Surrogate-model predictions for possibly hypothetical materials (not calculations).

[ML-RPBE] FeNbO4 [Pnna], (010) surface: OOH adsorption energy (RPBE) = 4.57 eV
[an ML model of the study of adsorption in HSE06+D4 (starting from r2SCAN's structures)] CaAl2C2(01-12) surface [P-3m1]: adsorption energy E_ads of CO calculated using HSE06 with the D4 dispersion correction = -1.88 eV
[an ML model of the study of adsorption in HSE06+D4 (starting from r2SCAN's structures)] CeCoNi4(100) surface [F-43m]: H adsorption energy (HSE06+D4) = -1.01 eV
[ML-RPBE] Ca2ZnBi2 [P21/c], (010) surface: DFT-RPBE adsorption energy E_ads of N = 0.84 eV
[ML-r²SCAN] InZrMnCo3(11-23) surface [R3m]: fluorine adsorption energy calculated with the r²SCAN functional = -1.94 eV
[ML-RPBE] Hf2Si3Hg3GeSb9(001) surface [P-4m2]: DFT-RPBE adsorption energy E_ads of N = 1.06 eV
[ML-r²SCAN] GdMnGe [Pnma], (201) surface: oxygen adsorption energy calculated with the r²SCAN functional = -2.65 eV
[an ML model of the study of adsorption in HSE06+D4 (starting from r2SCAN's structures)] Sc4Pt3Zn(001) surface [Pmm2]: H adsorption energy (HSE06+D4) = -0.61 eV
[an ML model of the study of adsorption in HSE06 (starting from r2SCAN's structures)] TaVNiB2(001) surface [Imm2]: HSE06 ΔE_ads(H) = -1.13 eV
[ML-RPBE] CaSc6MnNiAg12(011) surface [P-1]: OH adsorption energy (RPBE) = -1.80 eV
[ML-RPBE] NaPd3(10-12) surface [P6_3/mmc]: DFT-RPBE adsorption energy E_ads of S = -1.63 eV
[ML-RPBE] LiNi4FeO6(131) surface [C2/m]: DFT-RPBE adsorption energy E_ads of H = -0.27 eV